* YHfGa₂ (#65): ML-r²SCAN small-sphere absorption in water over the 700–1350 nm range 6.45 μm²/μm³
* CaAg₃Zn₈ (#156): ML-r²SCAN Im ε_inter at ħω = 0.75 eV 76